Estimated by a model fitted to DFT

Q: What does ML-estimated r²SCAN+rVV10 give for F-43m SiC(110) on I-42d CuAlS2(110)?
A: The work of separation W_sep is 1.68 J/m2.

Task: estimate the ML-estimated r²SCAN+rVV10 result for TbMg(100)/KLaO₂(0001) (remark: this method failed a lab check: work of separation).
Answer: work of separation W_sep 0.28 J/m2